Machine-learning estimates, not calculations

I-43m Pd16S7(110) on P6222 CrSi2(10-10) by ML-r2SCAN+rVV10 (remark: this method failed a lab check: work of separation) => work of separation 3.82 J/m²